Surrogate-model predictions

## beta-Ga2O3, As on Ga's site next to Ca on Ga's site
ML-HSE06 results
pair binding energy for a Fermi level at the conduction band's bottom: 0.2 eV

## corundum (Al2O3), Sn substituting for Al and the B_Al substitutional defect on neighbouring sites
ML-predicted HSE06 results
reaction energy gain for B_Al(0) + Sn_Al(-1) → B_Al–Sn_Al(-1): 1 eV

## InGaZnO4 (P2/m), Nb on In's site next to interstitial Cr, an ordered alloy
ML-predicted HSE06 results
binding energy for all-neutral constituents: 0.36 eV

## cubic Sc2O3 (Ia-3), single K interstitial as a nearest neighbour of one C atom in place of a host O atom
ML-estimated HSE06 results
binding energy, neutral complex from neutral partners: 2.97 eV

## wurtzite AlN, S_N-Sb_Al complex
ML-predicted HSE06 results
E_B (neutral): 1.16 eV

## SiGe, ordered as zinc blende (the real alloy is random), P on Si's site next to interstitial Mn
ML-estimated HSE06 results
fixed-charge binding energy (q = +2): -0.2 eV

## zinc-blende ZnTe, P on Te's site next to interstitial Na
ML-predicted HSE06 results
binding energy with pair and constituents neutral: 2.73 eV

## monoclinic HfO2 (P21/c), substitutional silicon on the oxygen sublattice next to yttrium at a hafnium site
estimated HSE06 results
binding energy of the +5 complex: 1.67 eV